Approximate values from a learned model.

When ZnCa3Te4 (110) (space group P4/mmm) is calculated with ML-r2SCAN+rVV10, the surface energy is 0.38 J/m².

When K2Sb7AsF26 (110) (space group P42/m) is calculated with ML-r²SCAN, the surface energy is 0.18 J/m².